At the ML-r2SCAN+rVV10 level, KTl2NbO4 (space group Pmn21) shows a volume of 21 Å³ per atom.
At the ML-r2SCAN+U level, Ni7Fe2O10 (space group Cmc21) shows a density of 6.2 g/cm³.
According to ML-DFT (r2SCAN), SrY2Au3 (space group P4/mmm) has a longitudinal sound speed of 3.3 km/s.
According to ML-r2SCAN+rVV10, a hexagonal VP(10-10)/chalcopyrite CuAlTe2(001) stack has a shortest distance across of 2.3 Å.
According to ML-DFT (r2SCAN), MgSc9CoRh4 (space group P1) has a net moment of 0.00 μB per atom.
At the ML-hybrid DFT (HSE06) level, MgHf(PO4)2 (space group C2/m) shows an estimated least direct gap with spin-orbit coupling of 6.1 eV.
According to ML-hybrid DFT (HSE06), CsYTeS (space group P21/m) has an estimated band gap with spin-orbit coupling of 1.9 eV.
At the ML-r2SCAN+rVV10 and r2SCAN level, Ba5OSe4 (space group I4) shows a strongest infrared line's intensity of 888 km/mol.
According to ML-r2SCAN+rVV10, Ni2B(112) with a Zn(0001) overlayer has a spacing of 1.5 Å.
According to ML-DFT (r2SCAN), Ta8Ge8Sb7As (space group P4/nmm) has a resistivity times mean free path along best axis of 23 ×10⁻¹⁶ Ω m².
At the ML-DFT (r2SCAN) level, BaSrBiCuO6 (space group F-43m) shows a cohesive energy of 4.5 eV/atom.
At the ML-DFT (r2SCAN) level, Sc9MgZr2 (space group P4/mmm) shows a rms Fermi velocity of 1.7 ×10⁵ m/s.